Surrogate-model predictions

surrogate r²SCAN+rVV10 run on I4/m Ti5Se4(100) on P-3m1 PtTe2(0001) finished: W_sep = 0.4 J/m^2
surrogate r²SCAN+rVV10 run on MnPd(001) [P4/mmm]/Tm(0001) [P6_3/mmc] interface finished: W_sep = 3.3 J/m^2
surrogate r²SCAN+rVV10 run on Mo2N(100) [I4_1/amd]/PrOCl(001) [P4/nmm] interface (remark: this method failed a lab check: work of separation) finished: W_sep = 0.7 J/m^2
surrogate r²SCAN+rVV10 run on YB6(110) [Pm-3m]/VFeSb(110) [F-43m] interface (remark: this method failed a lab check: work of separation) finished: W_sep = 3.7 J/m^2
surrogate r²SCAN+rVV10 run on CuAl(001) [C2/m]/La2BiO2(101) [I4/mmm] interface finished: W_sep = 1.5 J/m^2
surrogate r²SCAN+rVV10 run on Fm-3m HfO2(111) on R-3m Ba2PCl(0001) finished: W_sep = 0.4 J/m^2
surrogate r²SCAN+rVV10 run on Sr3V2O8(0001) [R-3m]/La4Ti3O12(01-12) [R-3] interface finished: W_sep = 1.7 J/m^2
surrogate r²SCAN+rVV10 run on RhTe(10-11) [P6_3/mmc]/Ti4O5(101) [I4/m] interface finished: W_sep = 3.3 J/m^2